Predictions of a model fitted to DFT for real and hypothetical materials.

| Compound | Space group | Theory | Result |
|---|---|---|---|
| KLiN2I4S2O6 | P21, #4 | ML-r²SCAN shifted to the HSE06 gap | α_dir(589 nm) 0.0 per μm |
| Ba4Nb2O9 | P-3c1, #165 | ML-HSE | estimated min. direct gap 5.03 eV |
| CsPt2Sn | Pmmn, #59 | ML-r²SCAN | largest principal plasma frequency 4.90 eV |
| Mg3Cu2 | Immm | ML-r²SCAN | −ε1/ε2 at 633 nm 1.55 |
| Cu2Bi3P7N3 | P21, #4 | ML-r²SCAN+rVV10 | S-wave velocity VS 2.35 km/s |
| Ag3Te2Se4 | Pa-3, #205 | ML-r²SCAN | cohesion energy 2.66 eV per atom |
| In0.125Al0.875As/Al0.75Ga0.25As on GaAs(001) | - | ML-HSE06 + spin-orbit coupling | estimated band gap Eg of the first layer 1.86 eV |
| Cu2F | P-3m1, #164 | ML-r²SCAN | reflectivity at the bottom of the spectral dip 26.5 % |
| SrMgCa(PO4)2 | P-1 | ML-r²SCAN+U shifted to the HSE06 gap | ideal solar conversion efficiency of a 0.5 micron thick PV cell without phonon-assisted absorption 0.0 % |
| YAgTh2Te6 | C2/m, #12 | ML-r²SCAN + spin-orbit coupling | spin splitting of the conduction band 0.0 meV |
| Ba3Sr3Ca2Sb2 | R-3m | ML-r²SCAN | elastic tensor component C33 33 GPa |
| Cs2KSb2Cl9 | P-3m1, #164 | ML-r²SCAN+rVV10 | estimated min. direct gap 2.51 eV |
| Rb4AsBr3 | P21, #4 | ML-r²SCAN+rVV10 | phonon free energy at 100 K 1.9 meV/atom |
| Rh4GeSb3 | Pm, #6 | ML-r²SCAN | reflectivity at the bottom of the spectral dip 46.0 % |
| C7H15NaN7Se | P21, #4 | ML-HSE | estimated min. direct gap 4.20 eV |
| K2Ce(PO3)6 | P21/c, #14 | ML-r²SCAN shifted to the HSE06 gap | photon energy at which the direct absorption coefficient reaches 10 μm⁻¹ 3.80 eV |
| Eu9Si4Sn8Rh8Au16 | Cmme | ML-r²SCAN | vF,rms 2.76 ×10⁵ m/s |
| C16H20Br4CdN6O8 | P-1, #2 | ML-r²SCAN+rVV10 | estimated band gap volume deformation potential 0.66 eV |
| UMnBr6 | R-3, #148 | ML-r²SCAN+U shifted to the HSE06 gap | birefringence value (Δn) at λ = 589 nm 0.055 |
| BaCu9Si3 | C2/m | ML-r²SCAN | elastic tensor component C13 69 GPa |
| BaZnAsH6 | Pna21 | ML-r²SCAN | estimated min. direct gap 2.89 eV |
| Mg4Rh5Hg2 | I4/mmm, #139 | ML-r²SCAN | vF,rms 5.61 ×10⁵ m/s |
| Ga2GeS | I-42d, #122 | ML-r²SCAN+rVV10 | maximum phonon frequency 338 cm^-1 |
| SrCaAu2Se4 | P2/m | ML-r²SCAN+rVV10 | Debye velocity 1.69 km/s |